Estimates for ideal, clean interfaces

ML-r2SCAN+rVV10 run on barium hydride chloride (001) on a manganese dioxide (100) substrate finished: ideal work of separation = 0.78 J/m²
ML-r2SCAN+rVV10 run on film of ruthenium aluminide (110) on TiAl-terminated antiperovskite-type Ti3AlN(111) (remark: this method has passed no lab check, and failed one on pairs that react) finished: ideal work of separation = 4.85 J/m²
ML-r2SCAN+rVV10 run on FeNi3(110) on a titanium aluminide (001) substrate finished: ideal work of separation = 5.24 J/m²
ML-r2SCAN+rVV10 run on I4/mmm TaNi2(001) on C2/c Li3TaO4(001) (remark: this method failed a lab check: work of separation) finished: ideal work of separation = 1.95 J/m²
ML-r2SCAN+rVV10 run on ZrW2(110) on an YbIn(110) substrate finished: ideal work of separation = 3.26 J/m²
ML-r2SCAN+rVV10 run on film of strontium(001) on rutile-type ruthenium dioxide (100) (remark: this method has passed no lab check, and failed one on pairs that react) finished: ideal work of separation = 3.85 J/m²
ML-r2SCAN+rVV10 run on tin(100) on a hafnium monosilicide (110) substrate finished: ideal work of separation = 1.66 J/m²
ML-r2SCAN+rVV10 run on CoGa(110) on a ThRh3(111) substrate finished: ideal work of separation = 3.5 J/m²